Properties predicted by machine learning for known or invented materials (not simulated directly)

With ML-r²SCAN, we obtain for ordered Cs0.5Rb0.5SnP (No. 2) a universal elastic anisotropy (A_U) of 1.20.

Calculations on La2Cr3B3Rh2 (No. 47) with ML-r²SCAN yield a hyperbolic bandwidth of 0.000 eV.